formula  space group  method  remark  result
ordered Al₀.₈Ga₁.₂PdF₈  P4̄3m, no. 215  ML-r2SCAN  without LO-TO splitting  highest zone-center phonon frequency 716 cm⁻¹
SrSb₂ (101̄) surface  P2₁/m, no. 11  ML-r2SCAN  -  work function 3.5 eV